ML estimates for possibly hypothetical materials (not simulated directly)

## monoclinic CsSrAsTe$_{3}$ [P2$_{1}$/c], Sr$_\text{Cs}$, in the growth that favours it most
ML-r2SCAN+rVV10 with HSE06 band edges results
remark: further charges may be stable
energy of defect formation with the Fermi level at the gap centre: 1.0 eV

## orthorhombic radium sulphide [Cmcm], K$_\text{Ra}$
an ML model of the study of a defect (r2SCAN, against HSE06's band edges, with one trapped carrier's self-interaction removed) results
remark: further charges may be stable
defect formation energy for a midgap Fermi level, minimized over the allowed atomic chemical potentials: -0.3 eV